1L-SnO in contact with Sn(100); ML-r2SCAN+rVV10 with HSE06 band edges (remark: this method failed a lab check); electron barrier: 1.79 eV
Zr2OAu (space group P4/mmm); ML-r2SCAN meta-GGA; formation energy: -1.57 eV/atom